ML-r2SCAN meta-GGA gives Ag5Au3 in Cmmm an interband ε2 (1.25 eV) of 3.52. ML-r2SCAN meta-GGA predicts that Na6VO5Cl in F-43m has a r2SCAN gap without the coupling of 3.11 eV. ML-r2SCAN meta-GGA gives Li2Mn3CoPd3Ga2Ge in Imm2 a size of the spin polarisation at Fermi level of 10.2 %. ML-r2SCAN meta-GGA gives SrAg2Au4 in I4/mmm a unscreened plasma energy of free electrons of 5.22 eV.